Task: estimate the ML-r²SCAN+rVV10 result for orthorhombic Bi4BTe3 (#65).
Answer: bulk modulus 43.9 GPa

Task: estimate the ML-HSE06 result for the (110) surface plane of orthorhombic IrKSiS4 (#74) (from the bulk band edges).
Answer: ionization energy 5.06 eV

Task: estimate the ML-r²SCAN result for orthorhombic La2Mg2In2SbPt3 (#25).
Answer: bulk modulus 88 GPa

Q: What does ML-r²SCAN give for the (10-11) surface of LaCo2Si (P63/mmc)?
A: The work function is 3.46 eV.

Task: estimate the ML-r²SCAN result for triclinic Ga8As7N (#1).
Answer: electronic permittivity 12.1

Q: What does ML-r²SCAN give for the a-ZrO2–crystalline Ti3MoC4 interface (remark: a learned potential made the glass; this method failed a lab check)?
A: The effective work function is 4.20 eV.

Q: What does ML-HSE06 + SOC give for the In0.3125Al0.3125Ga0.375As0.625Sb0.375/Al0.625In0.375Sb heterojunction (substrate: InP(001)) (remark: this method failed a lab check)?
A: The hole barrier from the first layer into the second is -0.47 eV.

Task: estimate the ML-r²SCAN+rVV10 with HSE06 band edges result for Fm-3m CaSe(100) on P2/c ScNbO4(110).
Answer: valence offset (film less substrate) 3.12 eV

Q: What does ML-r²SCAN+rVV10 give for monoclinic Tb2Li2Ge2O13 (#6)?
A: The hole mass is 4.4 m_e.

Task: estimate the ML-r²SCAN result for the (010) surface plane of orthorhombic Ta2IrAlO8 (#35).
Answer: ionization energy 6.10 eV

Q: What does ML-HSE06 give for rhombohedral Mg2Cu2O3 (#148)?
A: The predicted band gap is 2.60 eV.

Task: estimate the ML-r²SCAN result for rhombohedral Ga11AlTi5Sr3 (#160).
Answer: plasma frequency 2.18 eV

Q: What does ML-r²SCAN give for the (110) surface plane of monoclinic Ni5Si (#12)?
A: The work function is 4.64 eV.

Task: estimate the ML-r²SCAN on a learned potential's paths result for palladium interstitial migration in rhombohedral Sn2Pd3Pt2 (#160) (path: the easiest).
Answer: migration barrier 0.49 eV

Task: estimate the ML-r²SCAN+rVV10 result for P-3m1 BaMg2P2(0001) on P-6m2 TaN(10-11) (remark: this method failed a lab check).
Answer: work of separation 2.56 J/m²

Task: estimate the ML-HSE06 result for CaCdFe(AsO4)2(O2) (P-1).
Answer: electronic permittivity 3.87

Q: What does ML-r²SCAN give for Zr73La27 amorphous alloy (remark: a learned potential made the glass; the modulus is about 15% above a fully relaxed glass's)?
A: The Young's modulus is 44.4 GPa.

Q: What does ML-r²SCAN give for (Ac,V)O_x-inserted amorphous SiO2/HfO2 (inserted cations: 75% Ac, 25% V) (remark: a learned potential made the glass; this method failed a lab check; the HfO2 is largely crystalline)?
A: The threshold shift is -0.511 V.

Q: What does ML-r²SCAN give for cubic AgGa9NbCa2 (#221)?
A: The plasma frequency is 4.33 eV.

Task: estimate the ML-r²SCAN result for c-BN (001) contacted by NbCo2Ga.
Answer: interface energy 4.63 J/m²

Task: estimate the ML-r²SCAN result for the (111) surface plane of cubic FeNiTa2 (#225).
Answer: surface energy 2.52 J/m2

Q: What does ML-r²SCAN with HSE06 band edges give for interstitial H in Ba3ZnNb2O9 (P-3m1) (remark: further charges may be stable)?
A: The transition level above valence band (+1/0) is 3.96 eV.

Q: What does ML-r²SCAN give for SiHg2GeF12 (P-1)?
A: The bulk modulus is 36.0 GPa.

Q: What does ML-r²SCAN+rVV10 with HSE06 band edges give for the N_S defect in rhombohedral AlScY2S6 (#146) (remark: further charges may be stable)?
A: The transition level above valence band (0/-1) is 0.46 eV.